Neural-network predictions.

Compound  Method  Remark  Density [g/cm³]
amorphous Si74La13Ca13 oxynitride with 34% N  ML-r²SCAN+rVV10  a learned potential made the glass  3.33
amorphous Ge31Zn5S64  ML-r²SCAN+rVV10  a learned potential made the glass  2.83